# Surrogate-model predictions for known or invented materials

Formula	Space group	Method	Result
orthorhombic Sn2CsN3	Cmc21, orthorhombic	ML-r2SCAN, quasi-harmonic to first order	r²SCAN orientation-averaged coefficient of linear thermal expansion at 300 K 7 10⁻⁶/K
triclinic TaSrSi	P-1, triclinic	ML-r²SCAN	α_V/3 at 300 K 10 10⁻⁶/K
Co2PSe	P63/mmc	ML-r²SCAN	α_V/3 at 300 K 12 10⁻⁶/K
trigonal Al3La5Si8	P3m1, trigonal	ML-r2SCAN, quasi-harmonic to first order	r²SCAN orientation-averaged coefficient of linear thermal expansion at 300 K 10 10⁻⁶/K
tetragonal Sr2S3	I41md, tetragonal	ML-r2SCAN+rVV10	α_V/3 at 300 K 20 10⁻⁶/K
monoclinic Cu2Sr	Pm, monoclinic	ML-r2SCAN, quasi-harmonic to first order	r²SCAN orientation-averaged coefficient of linear thermal expansion at 300 K 18 10⁻⁶/K
KSr3RuO6	R-3c	ML-r²SCAN	α_V/3 at 300 K 12 10⁻⁶/K
monoclinic Ge3P4	Cm, monoclinic	ML-r2SCAN, quasi-harmonic to first order	r²SCAN orientation-averaged coefficient of linear thermal expansion at 300 K 7 10⁻⁶/K
monoclinic Cu7CoGa7Ca	P21/c, monoclinic	ML-r²SCAN	α_V/3 at 300 K 16 10⁻⁶/K
rhombohedral W3Ru3Mo9TiTaZr3	R-3m, rhombohedral	ML-r2SCAN, quasi-harmonic to first order	r²SCAN orientation-averaged coefficient of linear thermal expansion at 300 K 5 10⁻⁶/K
tetragonal Al4B12P3N	P4/mcc, tetragonal	ML-r²SCAN	α_V/3 at 300 K 6 10⁻⁶/K
Co5AmO12	C2/m	ML-r2SCAN, quasi-harmonic to first order	r²SCAN orientation-averaged coefficient of linear thermal expansion at 300 K 7 10⁻⁶/K
orthorhombic TlInN2	Pna21, orthorhombic	ML-r²SCAN	α_V/3 at 300 K 5 10⁻⁶/K
orthorhombic ErGe2Ga5	Immm, orthorhombic	ML-r2SCAN, quasi-harmonic to first order	r²SCAN orientation-averaged coefficient of linear thermal expansion at 300 K 19 10⁻⁶/K
Rb2AgInF6	Fm-3m	ML-r2SCAN, quasi-harmonic to first order	r²SCAN orientation-averaged coefficient of linear thermal expansion at 300 K 20 10⁻⁶/K
trigonal Ir2Mg2La	P-3m1, trigonal	ML-r2SCAN, quasi-harmonic to first order	r²SCAN orientation-averaged coefficient of linear thermal expansion at 300 K 10 10⁻⁶/K
tetragonal Al4Zr3KGeC	P4/mmm, tetragonal	ML-r²SCAN	α_V/3 at 300 K 12 10⁻⁶/K
Li2Ti7N8	P-3m1	ML-r²SCAN	α_V/3 at 300 K 10 10⁻⁶/K
tetragonal CuSc	P4/nmm, tetragonal	ML-r2SCAN, quasi-harmonic to first order	r²SCAN orientation-averaged coefficient of linear thermal expansion at 300 K 13 10⁻⁶/K
tetragonal ordered MgSn0.5Si0.5N2	I-4, tetragonal	ML-r²SCAN	α_V/3 at 300 K 4 10⁻⁶/K
cubic Hf3SiN4	Pm-3m, cubic	ML-r²SCAN	α_V/3 at 300 K 10 10⁻⁶/K
cubic Sn16NiCo7	Fm-3m, cubic	ML-r2SCAN, quasi-harmonic to first order	r²SCAN orientation-averaged coefficient of linear thermal expansion at 300 K 14 10⁻⁶/K
Sr6GaAs5	P63/mcm	ML-r²SCAN	α_V/3 at 300 K 14 10⁻⁶/K
orthorhombic TaHfB3	Cmcm, orthorhombic	ML-r2SCAN, quasi-harmonic to first order	r²SCAN orientation-averaged coefficient of linear thermal expansion at 300 K 5 10⁻⁶/K
tetragonal Re16Cr2TiTaC3	P4/nmm, tetragonal	ML-r2SCAN, quasi-harmonic to first order	r²SCAN orientation-averaged coefficient of linear thermal expansion at 300 K 5 10⁻⁶/K
tetragonal Zn2Hf3TeO11	I-42m, tetragonal	ML-r²SCAN	α_V/3 at 300 K 5 10⁻⁶/K
monoclinic Ti2Y2N3	C2/m, monoclinic	ML-r2SCAN, quasi-harmonic to first order	r²SCAN orientation-averaged coefficient of linear thermal expansion at 300 K 7 10⁻⁶/K
CuAl2GeN4	Cm	ML-r2SCAN+rVV10, quasi-harmonic to first order	r²SCAN orientation-averaged coefficient of linear thermal expansion at 300 K 4 10⁻⁶/K
triclinic AgPb2I7	P-1, triclinic	ML-r2SCAN+rVV10, quasi-harmonic to first order	r²SCAN orientation-averaged coefficient of linear thermal expansion at 300 K 29 10⁻⁶/K
monoclinic Al7BN8	Cm, monoclinic	ML-r²SCAN	α_V/3 at 300 K 4 10⁻⁶/K
tetragonal RbBS2	I-42d, tetragonal	ML-r²SCAN	α_V/3 at 300 K 19 10⁻⁶/K
tetragonal In2SrGeO6	I41/acd, tetragonal	ML-r2SCAN, quasi-harmonic to first order	r²SCAN orientation-averaged coefficient of linear thermal expansion at 300 K 7 10⁻⁶/K